Estimates for ideal, clean interfaces

At the ML-predicted r2SCAN+rVV10 level, the LiGa(110)/Ni3Se2(10-11) interface shows a work of separation of 1.2 J/m². At the ML-predicted r2SCAN+rVV10 level, the CdZnTe2(100) [zincblende (110)]/RbCaF3(110) interface shows a work of separation of 0.7 J/m². At the ML-predicted r2SCAN+rVV10 level, the ScPd3(111)/VN(100) interface shows a work of separation of 2.2 J/m². According to ML-predicted r2SCAN+rVV10, the Ni3Ge(111)/Rb2Te(111) interface (remark: this method failed a lab check: work of separation) has a work of separation of 0.7 J/m². According to ML-predicted r2SCAN+rVV10, the Pb(110)/Ru(10-11) interface has a work of separation of 2.6 J/m². According to ML-predicted r2SCAN+rVV10, Hf(0001)/Si-terminated Mo5Si3(110) (remark: this method has passed no lab check, and failed one on pairs that react) has a work of separation of 3.7 J/m². According to ML-predicted r2SCAN+rVV10, the CrSb(0001)/Co2FeAl(110) interface has a work of separation of 2.9 J/m². According to ML-predicted r2SCAN+rVV10, the PrH2(110)/ZnO(11-20) interface (remark: this method failed a lab check: work of separation) has a work of separation of 1.8 J/m². At the ML-predicted r2SCAN+rVV10 level, P21/c Pd7Se2(10-1) on I4/mmm NbPd3(001) shows a work of separation of 4.5 J/m². According to ML-predicted r2SCAN+rVV10, Zn(0001)/MoO2(010) (remark: this method has passed no lab check, and failed one on pairs that react) has a work of separation of 0.7 J/m². According to ML-predicted r2SCAN+rVV10, the Zr5Al3C(0001)/ThS2(001) interface (remark: this method failed a lab check: work of separation) has a work of separation of 2.2 J/m². According to ML-predicted r2SCAN+rVV10, P-3m1 Sb2Te(0001) on Cmce BaSiN2(010) (remark: this method failed a lab check: work of separation) has a work of separation of 0.5 J/m². At the ML-predicted r2SCAN+rVV10 level, the SrPd2(111)/LuPd(111) interface shows a work of separation of 2.4 J/m². According to ML-predicted r2SCAN+rVV10, the PbF4(001)/K2PtCl4(001) interface has a work of separation of 0.4 J/m². According to ML-predicted r2SCAN+rVV10, Fm-3m TiN(100) on P-3m1 Ag2F(10-10) has a work of separation of 2 J/m². According to ML-predicted r2SCAN+rVV10, P-6m2 WC(11-20) on Cmcm YSi(001) has a work of separation of 3 J/m². At the ML-predicted r2SCAN+rVV10 level, the YB12(111)/rhombohedral LaAlO3(0001) interface (remark: this method failed a lab check: work of separation) shows a work of separation of 1.3 J/m². According to ML-predicted r2SCAN+rVV10, the ErMg(100)/Nb(110) interface has a work of separation of 2.9 J/m². According to ML-predicted r2SCAN+rVV10, the cubic GeTe(100)/Ba3P4(110) interface has a work of separation of 0.6 J/m². According to ML-predicted r2SCAN+rVV10, P-4m2 AlGaAs2(100) [zincblende (110)] on F-43m SiC(110) has a work of separation of 1.8 J/m². According to ML-predicted r2SCAN+rVV10, P6/mmm NbB2(0001) on P6/mmm YB2(10-11) has a work of separation of 3.6 J/m². At the ML-predicted r2SCAN+rVV10 level, RuAl(110)/PtSi(011) (remark: this method has passed no lab check, and failed one on pairs that react) shows a work of separation of 3.1 J/m². According to ML-predicted r2SCAN+rVV10, the NbGe2(10-10)/AlAs(110) interface (remark: this method failed a lab check: work of separation) has a work of separation of 1.4 J/m². According to ML-predicted r2SCAN+rVV10, the Ta5N6(10-10)/HfGe2(010) interface has a work of separation of 3.8 J/m².